Approximate values: calculated results with some random noise added.

Property: binding energy (positive if they attract) (Fermi level at mid-gap); system: a B dopant on a Si site paired with a C antisite on the Si site in 4H-SiC; approximate HSE06 value: -0.24 eV.
Based on approximate r2SCAN+rVV10 with HSE06 band edges, the hole barrier from the lower sheet into the upper for a vertical PtSTe/HfS2 heterostructure of monolayers (remark: unreliable, as it has next to no gap; this method failed a lab check: barrier for holes) is estimated at about -1.7 eV.
Approximate r2SCAN shift of the band offsets (GaAs less Ge) for C in place of Ge at the interface of GaAs on Ge(110) (0.73×10¹⁴ per cm²): 0.03 eV.
For Fm-3m GeTe(100)/P-4m2 HgCdTe2(001) [zincblende (100)], approximate r2SCAN+rVV10 with HSE06 band edges gives the conduction offset (film less substrate) as 0.37 eV.
Method: approximate HSE06; property: transition level above valence band (-1/-2); structure: a Ga dopant on a Hf site paired with an Y dopant on a Hf site in monoclinic HfZrO4 (No. 7, long-range-ordered alloy); value: about 0.96 eV.
